Surrogate-model predictions for materials that may not exist (not simulated directly):

ML-r²SCAN run on Fr4Na3Pd2Cl3F28 (#119) finished: estimated band gap = 2.03 eV
ML-r²SCAN with HSE06 band edges run on calcium zirconium oxide (Ca2Zr3O8) (#12), N dopant on an O site (remark: further charges may be stable) finished: transition level above valence band (0/-1) = 1.96 eV
ML-r²SCAN+rVV10 run on GeYS (#14), (001) face finished: surface energy = 0.79 J/m2
ML-r²SCAN run on amorphous La55Y22Si16Hf7 oxide (remark: a learned potential made the glass) finished: static dielectric constant = 20.5
ML-r²SCAN+U run on lanthanum tungsten oxide (La3WO6) (#148) finished: shear modulus = 37.3 GPa
ML-r²SCAN+rVV10 run on bilayer CuI2 (remark: this method failed a lab check) finished: work of separation = 0.241 J/m²
ML-r²SCAN+rVV10 run on Bi(0001) on top of M′-fergusonite-structured YTaO4(010) (remark: this method failed a lab check) finished: work of separation = 0.31 J/m²
ML-r²SCAN+rVV10 run on Sn(100) on top of rock salt-structured TiN(001) (remark: this method failed a lab check) finished: work of separation = 1.06 J/m²
ML-r²SCAN+rVV10 run on amorphous Sb15Si8Se31Te46 (remark: a learned potential made the glass) finished: formation energy = -0.06 eV/atom
ML-r²SCAN+rVV10 run on monolayer TiS3 on AuIn2(111) finished: unrelaxed work of separation = 0.55 J/m²
ML-r²SCAN+rVV10 with HSE06 band edges run on benitoite-type BaTiSi3O9(0001) deposited on tetragonal HgCdTe2(001) [zincblende (100)] finished: valence offset (film less substrate) = -2.92 eV
ML-r²SCAN+U run on CeMoAsO6 (I-4) finished: bulk modulus = 123 GPa
ML-r²SCAN+U run on Na6Fe8Ge3O18 (C2/m) finished: shear modulus = 67 GPa
ML-r²SCAN+rVV10 run on amorphous Se38Zn25In25Ge12 oxide (remark: a learned potential made the glass) finished: Young's modulus = 63 GPa
ML-r²SCAN+rVV10 run on barium niobium nitride (Ba2NbN3) (#15), (010) face, from the bulk band edges finished: ionization potential = 2.37 eV
ML-r²SCAN+rVV10 run on thallium protactinium oxide (TlPa3O8) (#194) finished: estimated band gap = 2.17 eV